Within ML-PBE0, Na₂ZrF₆ (sodium hexafluorozirconate) (P2₁/c) is found to have an estimated band gap of 9.79 eV.
Li₂CaCdAs₂ (P3̄m1) was studied in ML-G0W0 with spin-orbit coupling, where its estimated band gap equals 1.50 eV.